Estimates from a network trained on simulations for real and hypothetical materials (not calculations)

ML-r2SCAN with HSE06's shift run on amorphous As66P9S15Te10 (remark: a learned potential made the glass; this method failed a lab check) finished: predicted Tauc bandgap Eg = 0.82 eV
ML-r2SCAN with HSE06's shift run on amorphous Zr0.45Sr0.33Al0.17La0.05OxNy (N/(N+O) = 0.43) (remark: a learned potential made the glass; this method failed a lab check) finished: predicted Tauc bandgap Eg = 3.30 eV
ML-r2SCAN with HSE06's shift run on amorphous Al0.66Ge0.34OxNy (N/(N+O) = 0.55) (remark: a learned potential made the glass; this method failed a lab check) finished: predicted Tauc bandgap Eg = 3.80 eV
ML-r2SCAN with HSE06's shift run on amorphous Si0.51Al0.28La0.21OxNy (N/(N+O) = 0.46) (remark: a learned potential made the glass; this method failed a lab check) finished: predicted Tauc bandgap Eg = 4.62 eV
ML-r2SCAN with HSE06's shift run on amorphous Si0.84Zr0.16O2 (remark: a learned potential made the glass; this method failed a lab check) finished: predicted Tauc bandgap Eg = 6.11 eV
ML-r2SCAN with HSE06's shift run on amorphous Ag7Se93 (remark: a learned potential made the glass; this method failed a lab check) finished: predicted Tauc bandgap Eg = 1.06 eV
ML-r2SCAN with HSE06's shift run on amorphous Ti60Nb18Se12Hf10 oxide (remark: a learned potential made the glass; this method failed a lab check) finished: predicted Tauc bandgap Eg = 4.01 eV
ML-r2SCAN with HSE06's shift run on amorphous Ge22As13Se65 (remark: a learned potential made the glass; this method failed a lab check) finished: predicted Tauc bandgap Eg = 1.70 eV